ML-r²SCAN gives NaBiSe2O8 in No. 2 (300 K) a median phonon group velocity (heat-carrying modes) of 1.8 km s⁻¹.